# Values estimated by a neural network for materials that may not exist

Q: What does ML-r²SCAN+rVV10 with HSE06 band edges give for Cmcm MgTi2O5(001) on P63mc CdS(0001)A?
A: The valence offset (film less substrate) is -1.35 eV.

Q: What does ML-r²SCAN+rVV10 with HSE06 band edges give for P63mc ZnO(11-20) on F-43m ZnTe(110)?
A: The valence offset (film less substrate) is -1.90 eV.